Estimated by a model fitted to DFT

orthorhombic Si2N2O, interstitial Cr atom adjacent to a single Sn atom replacing Si | ML-HSE06 | energy lowering upon pairing, Sn_Si(0) + Cr_i(0) → Sn_Si–Cr_i(0): 0.92 eV